Predictions of a model fitted to DFT (not simulated directly).

Compound; Symmetry; System; Functional; Remark; Result
La6SeCl8; R-3; -; ML-r2SCAN+rVV10; -; E_f -2.4 eV atom⁻¹
amorphous La72Sb28 oxynitride with 40% N; -; -; ML-r²SCAN; a learned potential made the glass; predicted gap with tail states 2.4 eV
Rb2MgBr4; Pnma; -; ML-r2SCAN+rVV10; -; hole effective mass 2.6 mₑ
CaYO2F; R3m; -; ML-r²SCAN; -; average electron effective mass 0.6 mₑ
monoclinic strontium chromate; -; (001) slab, from the bulk band edges; ML-r²SCAN; -; ionization potential 7.8 eV
Ca2Mg2Zn2PdAu; P-3m1; neutral point defect V_Zn, under zinc-rich conditions; ML-r2SCAN+rVV10; -; formation enthalpy 0.8 eV
LaAl0.75Sc0.25O3–Sr0.5Pb0.5TiO3 heterointerface grown on Ba0.5Pb0.5TiO3(001); -; -; an ML model of a dielectric-dependent hybrid with spin–orbit coupling; this method failed a lab check; conduction band offset of Sr0.5Pb0.5TiO3 with respect to LaAl0.75Sc0.25O3 -2.4 eV
YAl0.25In0.75O3/NaTaO3 on KTaO3(001); -; -; an ML model of a dielectric-dependent hybrid with spin–orbit coupling; this method failed a lab check; valence band offset of YAl0.25In0.75O3 with respect to NaTaO3 0.1 eV
C18H14ClN; P-1; -; ML-r2SCAN+rVV10; -; average electron effective mass 6 mₑ
MgCaZn2F8; I-4; at 300 K; ML-r²SCAN; -; isotope-pure lattice thermal conductivity (LTC) 2.0 W/m-K
Sc4Y2B6N3; P-3m1; (10-15) slab; ML-r²SCAN; -; γ_surf 1.8 J m-2
Bi4As2Se3; P-3m1; point defect Sn_Bi; an ML model of the study of a defect (r2SCAN+rVV10, against HSE06's band edges); further charges may be stable; defect formation energy at mid-gap under the most favorable growth conditions 0.3 eV